trigonal ordered Mg0.2Cd0.8Se (space group P3m1, No. 156), migration of the Se vacancy, ion charge: 2, path: the easiest by ML-HSE06 on a learned potential's paths => diffusion barrier 1.10 eV
cubic Rh2CoGa (space group Fm-3m, No. 225), migration of the Ga vacancy, path: the easiest by ML-r²SCAN on a learned potential's paths => diffusion barrier 1.60 eV